Estimates, from a fitted model

ML-estimated band-gap energy [eV]:
monoclinic Al2Te2Br7 (P21/c, No. 14) = 2.37
Zn2Ga10Cu2Se19 = 1.90
B4(P2S7)3 = 3.03
Sm6SrTiSn6O24 = 4.26
Lu3W(ClO2)3 = 3.65
ZnI1.6Cl0.4 = 4.52
AlAgSeS = 2.88
BaBCrO4 = 2.87
Li5I0.2Br1.8N = 3.05
VGeAs2O9 = 2.72
Dy(GaS2)3 = 2.77
monoclinic Cs2GeS3 (C2/m, No. 12) = 3.28
In1.6Cu0.26Se2.74 = 1.18
Co0.49Ni0.51TiO3 = 2.26
Ni12Ge17(B4O29)2 = 4.06
Sr0.65Ba0.35S2 = 2.67